# Learned estimates of DFT results for possibly hypothetical materials

Within ML-r²SCAN, Al2Pt2Sb (P4/mbm, tetragonal) is found to have an interband ε2 (3 eV) of 12. Within ML-r²SCAN, Nb18V2Cu3B16Au3C6 (Amm2) is found to have an interband ε2 (3 eV) of 17. Within ML-r²SCAN, AuIr6Mg (P4/mmm, tetragonal) is found to have an interband ε2 (3 eV) of 15. Within ML-r²SCAN, Cr8Se4N (I4/mmm) is found to have an interband ε2 (3 eV) of 10. Within ML-r²SCAN, Al3As4Hf16N8Sb (I4mm, tetragonal) is found to have an interband ε2 (3 eV) of 13. Hf2Ni2Sb (P4/mbm, tetragonal) was studied in ML-r²SCAN, where its interband ε2 (3 eV) equals 17. Within ML-r²SCAN, B6IrMgMo6Pt2 (P4mm, tetragonal) is found to have an interband ε2 (3 eV) of 19. Within ML-r²SCAN, KTiV5Cu2Si6 (P2) is found to have an interband ε2 (3 eV) of 13. Ag2Ca2Co5CuNi12 (P4mm, tetragonal) was studied in ML-r²SCAN, where its interband ε2 (3 eV) equals 11. Ga2NNb3 (Cmmm, orthorhombic) was studied in ML-r²SCAN, where its interband ε2 (3 eV) equals 18. Within ML-r²SCAN+rVV10, C3S2SeY6 (P6/mmm, hexagonal) is found to have an interband ε2 (3 eV) of 5.0. La2Pt2Al (Immm) was studied in ML-r²SCAN, where its interband ε2 (3 eV) equals 9. Within ML-r²SCAN+rVV10, BiGa3Te2 (P-4m2, tetragonal) is found to have an interband ε2 (3 eV) of 15. MgCrIrRu (Fm-3m) was studied in ML-r²SCAN, where its interband ε2 (3 eV) equals 21. Within ML-r²SCAN, AuFe2GaGe (I4mm, tetragonal) is found to have an interband ε2 (3 eV) of 14. AlAuPd2 (P4/nmm, tetragonal) was studied in ML-r²SCAN, where its interband ε2 (3 eV) equals 8. Within ML-r²SCAN, Ba2Nb5S9 (P4/mmm, tetragonal) is found to have an interband ε2 (3 eV) of 8. AsHfSc2 (Cmcm, orthorhombic) was studied in ML-r²SCAN, where its interband ε2 (3 eV) equals 11. Within ML-r²SCAN, Ca2Rh2Co (C2/c) is found to have an interband ε2 (3 eV) of 12. La2NiSi8 (P-4) was studied in ML-r²SCAN, where its interband ε2 (3 eV) equals 20. LaNiPd (Imma, orthorhombic) was studied in ML-r²SCAN, where its interband ε2 (3 eV) equals 17. Pt2RhSi2Y (P-3m1, trigonal) was studied in ML-r²SCAN, where its interband ε2 (3 eV) equals 9. Within ML-r²SCAN, Mo5PdTa6 (Immm, orthorhombic) is found to have an interband ε2 (3 eV) of 20. GaNb6Ta (Pm-3, cubic) was studied in ML-r²SCAN, where its interband ε2 (3 eV) equals 18.